crystal	space group	case	theory	remark	result
Yb2Cu6Bi4P5Pt5	#186	-	ML-DFT (r2SCAN)	-	predicted band gap Eg 0.00 eV
KMgF3(100) [Pm-3m] grown on AlGaN2(100) [Pmc21] [wurtzite (11-20)]	-	-	ML-r2SCAN+rVV10 with HSE06 band edges	-	VBO (KMgF3 − AlGaN2) -4.41 eV
Ga0.75Al0.25P/Al0.4375In0.5625As heterojunction (substrate: GaAs(001))	-	-	ML-HSE06+SOC	this method failed a lab check	CBO (In0.5625Al0.4375As − Al0.25Ga0.75P) 0.03 eV
intermetallic ZnCoNi2	#38	-	ML-r2SCAN, quasi-harmonic to first order	-	mean linear thermal expansion coefficient at room temperature from r2SCAN 12.8 10⁻⁶/K
film of VB2(10-11) [P6/mmm] on CuAl(11-2) [C2/m]	-	-	ML-r2SCAN+rVV10	this method failed a lab check	work of separation (WoS) 2.74 J/m^2
Bi5K5Te4S6	#2	(010) facet, from the bulk band edges	ML-hybrid DFT (HSE06)	-	E_vac − E_VBM 4.75 eV
MgErAsO	#129	(102) facet, from the bulk band edges	ML-hybrid DFT (HSE06)	4f levels left out	E_vac − E_VBM 4.42 eV
Si3Te4Ru3W2	P4/nmm	-	ML-DFT (r2SCAN)	-	plasma frequency 2.00 eV
Al2MoO4(SeO3)2	Pnma	-	ML-hybrid DFT (HSE06)	-	predicted band gap Eg 4.89 eV
LaSc0.25Ga0.75O3/NaSb0.5Ta0.5O3 heterojunction (substrate: Ba0.5Pb0.5TiO3(001))	-	-	an ML model of a dielectric-dependent hybrid+SOC	this method failed a lab check	VBO (LaGa0.75Sc0.25O3 − NaTa0.5Sb0.5O3) 0.42 eV
amorphous Sn47Mg27Al18Ga8 oxide	-	-	ML-DFT (r2SCAN)	a learned potential made the glass	static dielectric constant ε0 12.5
PbCa/a-ZrO2 interface	-	-	ML-DFT (r2SCAN)	a learned potential made the glass	unrelaxed W_sep 2.28 J/m^2
bismuth chromium selenide (BiCrSe3)	#11	-	ML-G0W0 with spin-orbit coupling	-	predicted band gap Eg 0.70 eV
β-In0.5Al0.5GaO3/β-Al0.25In0.25Ga1.5O3 heterojunction (substrate: β-Al1.25In0.25Ga0.5O3(010))	-	-	an ML model of a dielectric-dependent hybrid+SOC	this method failed a lab check	VBO (β-Al0.5In0.5GaO3 − β-Al0.25In0.25Ga1.5O3) 0.22 eV
intermetallic Mn2IrAl	#62	V_Mn^{×}, Mn-rich	ML-DFT (r2SCAN)	-	formation energy E_f 1.32 eV
largely disordered RuPb/a-ZrO2 interface	-	-	ML-DFT (r2SCAN)	a learned potential made the glass; this method failed a lab check	effective work function of the metal on the dielectric 4.18 eV
Ta4V2Zn6Pd9	Cmm2	-	ML-DFT (r2SCAN)	-	plasma frequency 2.57 eV
intermetallic Sc5CoAl4	#123	-	ML-DFT (r2SCAN)	-	predicted band gap Eg 0.00 eV
amorphous Hf52Nb24Cu24 oxide	-	-	ML-DFT (r2SCAN)	a learned potential made the glass	static dielectric constant ε0 19.9
film of WC on InGaAs2(001)	-	-	ML-DFT (r2SCAN)	-	interfacial energy σ 2.50 J/m^2
niobium sulfide (NbS4)	#15	N_S	ML-r2SCAN+rVV10 with HSE06 band edges	further charges may be stable	(−/0) CTL above the VBM 0.85 eV
Cd0.3125Mg0.6875S/In0.1875Al0.6875Ga0.125P on Si(001)	-	-	ML-HSE06+SOC	this method failed a lab check	CBO (In0.1875Al0.6875Ga0.125P − Cd0.3125Mg0.6875S) 0.01 eV
strontium cobalt nitride (Sr2CoN2)	#62	(010) facet	ML-DFT (r2SCAN)	-	surface energy per unit area 0.72 J/m^2
thallium silver beryllium fluoride (TlAgBeF4)	#11	-	ML-r2SCAN+rVV10	-	modulus of elasticity in shear 11.0 GPa